Machine-learning estimates, not calculations

ML-estimated DFT-HSE06 gives Ni on Hf's site next to interstitial H in HfO2 [Pca21] (remark: shallow levels aren't counted) a transition level ε(3-/1-) measured down from the CBM of 1.55 eV.